Surrogate-model predictions

Task: estimate the ML-predicted r²SCAN+rVV10 result for body-centered tetragonal In(110) deposited on hexagonal Cd(10-11).
Answer: work of interfacial separation 1.12 J m-2

Task: estimate the ML-predicted r²SCAN+rVV10 result for orthorhombic Co2Si(100) deposited on pyrochlore Bi2Ru2O7(100).
Answer: work of interfacial separation 3.1 J m-2

Q: What does ML-predicted r²SCAN+rVV10 give for Fm-3m NdSe(100) on P-6m2 MoC(10-10)?
A: The work of interfacial separation is 2.46 J m-2.

Q: What does ML-predicted r²SCAN+rVV10 give for monoclinic TaSe3(001) deposited on cubic LaPt2(110)?
A: The work of interfacial separation is 1.67 J m-2.

Task: estimate the ML-predicted r²SCAN+rVV10 result for orthorhombic Zr2Se(100) deposited on hexagonal ScB2(11-20).
Answer: work of interfacial separation 2.42 J m-2

Task: estimate the ML-predicted r²SCAN+rVV10 result for hexagonal Pt2Si3(0001) deposited on rhombohedral KHoS2(0001) (remark: this method failed a lab check: work of separation).
Answer: work of interfacial separation 0.51 J m-2

Task: estimate the ML-predicted r²SCAN+rVV10 result for tetragonal InGaP2(100) [zincblende (110)] deposited on orthorhombic PdSe2(001).
Answer: work of interfacial separation 0.45 J m-2

Task: estimate the ML-predicted r²SCAN+rVV10 result for tetragonal Ag2BaGeS4(110) deposited on orthorhombic SrCaSi(101).
Answer: work of interfacial separation 1.57 J m-2

Q: What does ML-predicted r²SCAN+rVV10 give for cubic HoTe(100) deposited on CsCl-type NdCd(100)?
A: The work of interfacial separation is 1.33 J m-2.

Q: What does ML-predicted r²SCAN+rVV10 give for orthorhombic PtSi(011) deposited on hexagonal ScAl3C3(0001) (remark: this method failed a lab check: work of separation)?
A: The work of interfacial separation is 3.66 J m-2.

Task: estimate the ML-predicted r²SCAN+rVV10 result for Pnma Ir2Si(100) on Cmc21 Sr2Nb2O7(010) (remark: this method failed a lab check: work of separation).
Answer: work of interfacial separation 0.93 J m-2

Q: What does ML-predicted r²SCAN+rVV10 give for Fm-3m Pd(100) on P41212 SiO2(100) (remark: this method failed a lab check: work of separation)?
A: The work of interfacial separation is 2.09 J m-2.

Q: What does ML-predicted r²SCAN+rVV10 give for orthorhombic InS(100) deposited on tetragonal InGaP2(001) [zincblende (100)]?
A: The work of interfacial separation is 0.85 J m-2.

Q: What does ML-predicted r²SCAN+rVV10 give for tetragonal Ti5Si4(101) deposited on α-MoB(001)?
A: The work of interfacial separation is 4.23 J m-2.

Task: estimate the ML-predicted r²SCAN+rVV10 result for P6222 TaGe2(10-11) on Cmce KO(111) (remark: this method failed a lab check: work of separation).
Answer: work of interfacial separation 0.55 J m-2

Q: What does ML-predicted r²SCAN+rVV10 give for L12 CuAu3(110) deposited on orthorhombic LaFeO3(110) (remark: this method failed a lab check: work of separation)?
A: The work of interfacial separation is 1.26 J m-2.

Q: What does ML-predicted r²SCAN+rVV10 give for MAX-phase Zr2InN(0001) deposited on hexagonal Cr2AlC(10-10)?
A: The work of interfacial separation is 3 J m-2.

Task: estimate the ML-predicted r²SCAN+rVV10 result for Sr(111) on S-terminated 211 MAX-type Ti2SC(0001) (remark: this method has passed no lab check, and failed one on pairs that react).
Answer: work of separation (WoS) 2.36 J m-2

Task: estimate the ML-predicted r²SCAN+rVV10 result for P63/mmc Ti2AlN(0001) on Fd-3m LaRh2(111).
Answer: work of interfacial separation 3.15 J m-2

Q: What does ML-predicted r²SCAN+rVV10 give for Pnma IrSi(101) on P63/mmc Er(0001)?
A: The work of interfacial separation is 3.79 J m-2.

Task: estimate the ML-predicted r²SCAN+rVV10 result for tetragonal Zr5Te4(110) deposited on monoclinic NbSb2(10-1).
Answer: work of interfacial separation 0.94 J m-2

Task: estimate the ML-predicted r²SCAN+rVV10 result for cubic ZrC(100) deposited on fcc Ni(100).
Answer: work of interfacial separation 3.14 J m-2

Q: What does ML-predicted r²SCAN+rVV10 give for cubic BeS(110) deposited on rhombohedral La4Ti3O12(0001)?
A: The work of interfacial separation is 0.54 J m-2.

Q: What does ML-predicted r²SCAN+rVV10 give for I4/mmm TaNi2(001) on R-3m Ti8C5(01-12)?
A: The work of interfacial separation is 4.6 J m-2.

Q: What does ML-predicted r²SCAN+rVV10 give for Sc(0001) on TaSi2(0001) (C40 structure) (remark: this method has passed no lab check, and failed one on pairs that react)?
A: The work of separation (WoS) is 3.98 J m-2.

Q: What does ML-predicted r²SCAN+rVV10 give for hexagonal MoN(11-20) deposited on orthorhombic SiS2(100) (remark: this method failed a lab check: work of separation)?
A: The work of interfacial separation is 0.93 J m-2.

Q: What does ML-predicted r²SCAN+rVV10 give for Fm-3m Rh(111) on Im-3m Mo(110)?
A: The work of interfacial separation is 5.58 J m-2.

Q: What does ML-predicted r²SCAN+rVV10 give for P63/mmc Ti(0001) on P6/mmm BaAg5(0001)?
A: The work of interfacial separation is 3.07 J m-2.

Q: What does ML-predicted r²SCAN+rVV10 give for tetragonal Ba3SiO5(112) deposited on pyrochlore Lu2Sn2O7(110)?
A: The work of interfacial separation is 1.19 J m-2.

Task: estimate the ML-predicted r²SCAN+rVV10 result for orthorhombic AgCu2PS4(010) deposited on orthorhombic CaH2(011).
Answer: work of interfacial separation 1.02 J m-2

Task: estimate the ML-predicted r²SCAN+rVV10 result for fluorite-type PtIn2(110) deposited on tetragonal Hf2Si(001).
Answer: work of interfacial separation 3.11 J m-2

Task: estimate the ML-predicted r²SCAN+rVV10 result for trigonal Ta2C(01-11) deposited on chalcopyrite AgGaTe2(110) (remark: this method failed a lab check: work of separation).
Answer: work of interfacial separation 1.65 J m-2